# Predictions of a model fitted to DFT (not first-principles results)

When LaMgTaGa2Pt in I-4m2, No. 119 is calculated with ML-r2SCAN meta-GGA, the solar absorptance of an opaque sample is 45.2 %. We ran ML-r2SCAN meta-GGA on LaRu2BiAs in I4mm and found that its solar absorptance of an opaque sample is 50.5 %. When Zr2Ru6B in Fm-3m, No. 225 is calculated with ML-r2SCAN meta-GGA, the solar absorptance of an opaque sample is 38.0 %. We ran ML-r2SCAN meta-GGA on Cr6GaSi in P21 and found that its solar absorptance of an opaque sample is 44.8 %. We ran ML-r2SCAN meta-GGA on TiAlGa in Cmcm, No. 63 and found that its solar absorptance of an opaque sample is 44.7 %. We ran ML-r2SCAN meta-GGA on Y2Zr4Fe2Cu3N3 in R3m, No. 160 and found that its solar absorptance of an opaque sample is 47.3 %. We ran ML-r2SCAN meta-GGA on Ba2Pd2Ge in P4mm, No. 99 and found that its solar absorptance of an opaque sample is 51.1 %. When Co8NiPdRh10 in P4/mmm, No. 123 is calculated with ML-r2SCAN meta-GGA, the solar absorptance of an opaque sample is 29.7 %. We ran ML-r2SCAN+rVV10 on Mg2NiTe3 in P21/m and found that its solar absorptance of an opaque sample is 63.6 %. We ran ML-r2SCAN meta-GGA on LaZn3 in Pmmn, No. 59 and found that its solar absorptance of an opaque sample is 38.3 %. We ran ML-r2SCAN meta-GGA on W2RhGe6 in C2/m, No. 12 and found that its solar absorptance of an opaque sample is 49.2 %. When Mn4ZnSiC2 in P-6m2, No. 187 is calculated with ML-r2SCAN meta-GGA, the solar absorptance of an opaque sample is 45.0 %. We ran ML-r2SCAN meta-GGA on Zr2Pd3Y in P4/mmm, No. 123 and found that its solar absorptance of an opaque sample is 37.9 %. When Ba2Pd3Bi4 in P3m1, No. 156 is calculated with ML-r2SCAN+rVV10, the solar absorptance of an opaque sample is 46.0 %. We ran ML-r2SCAN meta-GGA on Pd4P in I41/a, No. 88 and found that its solar absorptance of an opaque sample is 38.7 %. When Ru3Ag in P21/m, No. 11 is calculated with ML-r2SCAN meta-GGA, the solar absorptance of an opaque sample is 29.4 %. When Th8Ta7Sb4C2N11 in P-3m1, No. 164 is calculated with ML-r2SCAN meta-GGA, the solar absorptance of an opaque sample is 48.2 %. When ScRhPdGe in F-43m is calculated with ML-r2SCAN meta-GGA, the solar absorptance of an opaque sample is 48.0 %. When SiAg8IrAu2 in R3m, No. 160 is calculated with ML-r2SCAN meta-GGA, the solar absorptance of an opaque sample is 29.1 %. We ran ML-r2SCAN meta-GGA on VRh2Pt in Amm2 and found that its solar absorptance of an opaque sample is 31.2 %. We ran ML-r2SCAN meta-GGA on Sc2V2In2Ga4Ni9 in R-3m, No. 166 and found that its solar absorptance of an opaque sample is 44.4 %. When Sc8SnSb2 in Immm, No. 71 is calculated with ML-r2SCAN meta-GGA, the solar absorptance of an opaque sample is 50.1 %. We ran ML-r2SCAN meta-GGA on PdIn7 in Fm-3m, No. 225 and found that its solar absorptance of an opaque sample is 13.8 %. When NpPt2In7 in I4/mmm, No. 139 is calculated with ML-r2SCAN meta-GGA, the solar absorptance of an opaque sample is 36.1 %.